Every entry in this file is a machine-learned estimate of what the listed functional would return, not a calculated or measured result. Some random noise has been added.

Our ML-estimated HSE06 hybrid DFT estimate of the pair binding energy (isolated defects minus complex) for neutral pair from neutral constituents for Bi on O's site next to interstitial vanadium in α-quartz SiO2 (P3221) is about 3.37 eV.
ML-estimated HSE06 hybrid DFT | the Ca-S pair (Ca_Ge–S_i) in Ge | binding energy (energy cost of separating the pair) for neutral defects | 1.6 eV
Our ML-estimated r2SCAN meta-GGA estimate of the interfacial dopant segregation energy for Ni₃Ge on Ge(100) with the B_Ge substitutional defect at the interface (remark: an idealized interface) is -1.6 eV.
The entry for a single Mn interstitial at an interface site in the a-Hf₀.₅Zr₀.₅O₁.₄₅N₀.₃₆/Si(100) stack (remark: an idealized interface; a learned potential made the glass) records the ML-estimated r2SCAN meta-GGA dopant segregation energy as about -0.4 eV.
The bulk-to-interface segregation energy that ML-estimated r2SCAN meta-GGA assigns to the Be_Ge substitutional defect at the buried interface of Mo₃Si-covered Ge(111) (remark: an idealized interface) is about -0.99 eV.
When a magnesium substitutional on silicon next to a vanadium substitutional on germanium in zinc-blende SiGe (alloy with ordered site occupancy) is treated with ML-estimated HSE06 hybrid DFT, the E_b (neutral defects, energy released on pairing) is about 1.9 eV.
Property: cumulative binding energy; system: a complex of one vacancy and two Ge and one N on adjoining lattice sites in Si-I (remark: all defects neutral); ML-estimated HSE06 hybrid DFT value: about 2.9 eV.
As for a vanadium interstitial paired with a S interstitial in rutile SnO2 (P4_2/mnm), the binding energy (positive if they attract) (between neutral defects) with ML-estimated HSE06 hybrid DFT comes out at about 2.7 eV.
When the Au(001)/rutile-type IrO₂(110) stack with C at a dose of 3.8e14 cm^-2 between the layers (remark: this method has passed no lab check, and failed one on pairs that react) is treated with ML-estimated r2SCAN+rVV10, the relaxed interfacial work of separation is 1.5 J m⁻².
In the ML-estimated HSE06 hybrid DFT description of the vacancy–copper complex (V_Ge–Cu_Si) in zinc-blende Si0.5Ge0.5 (F-43m, no. 216, ordered arrangement of the alloy atoms), the complex binding energy (neutral pair from neutral constituents, positive if bound) is 0.89 eV.
ML-estimated HSE06 hybrid DFT predicts the E_bind for neutral defects (isolated defects minus complex) for a defect pair of an O interstitial and the Pd interstitial in zircon (ZrSiO4) to be 3.1 eV.
Based on ML-estimated HSE06 hybrid DFT, the binding energy E_b for neutral defects (positive = bound) for As on Ge's site next to interstitial Ta in zinc-blende SiGe (F-43m, an ordered alloy) is estimated at 0.4 eV.
The ML-estimated r2SCAN meta-GGA functional places the interface segregation energy for interstitial Nb at the interface of RhSi (FeSi type) on Ge(110) (remark: an idealized interface) at -3.1 eV.
The relaxed separation energy per unit area obtained with ML-estimated r2SCAN+rVV10 for W(110) on B-type pentoxide-type Nb₂O₅(111) with H at 0.86 monolayer coverage where the two meet (remark: this method failed a lab check: a work of adhesion's change between two substrates) is 0.7 J m⁻².
The ML-estimated r2SCAN meta-GGA data give the interfacial dopant segregation energy for the B_Si substitutional defect at an interface site in the Hf₅Ga₃ (relaxed from COD 1523286)/Si(100) stack (remark: an idealized interface) as -2.0 eV.
